Crystal  Symmetry  Case  Theory  Result
Th4Ti3Nb48Pt9  Pmmm  -  ML-r2SCAN  interband ε2 (1 eV) 63
Mn2TiPaO6  C2/m  -  ML-r2SCAN+U  distance to the next conduction band of its spin 0.11 eV
CsSc(HAsO4)2  P21/c  -  ML-r2SCAN  minimum lattice thermal conductivity 0.90 W/(m K)
La2Bi3As3S12  Pmn21  -  ML-r2SCAN shifted to the HSE06 gap + spin-orbit coupling  predicted onset above band gap 0.167 eV
MgMoO4  I41/a  (001) surface  ML-r2SCAN  tensile surface stress averaged over directions 1.44 N/m
Mg7Al2PdO12  Fd-3m  -  ML-r2SCAN shifted to the HSE06 gap  direct absorption at 589 nm 0.0 per μm
K2VS2F  P-3m1  -  ML-r2SCAN  lead of parallel spins over the best other order -2 meV per magnetic atom
Tc3Pd2S8  C2/m  -  ML-r2SCAN+rVV10  states at the Fermi level 0.382 per eV per atom
Sc2TiTeO6  R3  -  ML-r2SCAN+rVV10  Young's modulus 121 GPa
CrNb8S3O32  P1  -  ML-r2SCAN  Young's modulus 105 GPa
Hf3TaZn2  P4/mmm  -  ML-r2SCAN  cohesive energy 5.13 eV/atom
Nb6RuCu2  P-62m  -  ML-r2SCAN  spin polarisation at Fermi level -2 %